These calculated values have been blurred a little, so none is exact.

Result for Sc on Si's site next to Sc on Si's site in 4H-SiC (P63mc), approximate DFT-HSE06 level, binding energy (positive if they attract) (Fermi level at the valence band's top): -0.3 eV.
Estimated binding energy (positive if they attract) (C_O(-2) + F_O(0) → C_O–F_O(-2)) for a F–C defect pair (F(O)–C(O)) in HZO (Pc, modeled as an ordered alloy) (approximate DFT-HSE06): 0.16 eV.
Property: binding energy (positive if they attract) (P_N(0) + Ga_i(+1) → P_N–Ga_i(+1)); system: a Ga–P defect pair (Ga(i)–P(N)) in hexagonal gallium nitride; approximate DFT-r2SCAN value: about 0.58 eV.
Method: approximate DFT-HSE06; property: binding energy (positive if they attract) (Fermi level at the valence band's top); structure: a Ge–F defect pair (Ge(Si)–F(C)) in 4H-silicon carbide; value: 0.09 eV.
The approximate DFT-HSE06 value of the binding energy (positive if they attract) (Se_Si(0) + Sn_Si(0) → Se_Si–Sn_Si(0)) for a Sn–Se defect pair (Sn(Si)–Se(Si)) in c-silicon is 0.17 eV.
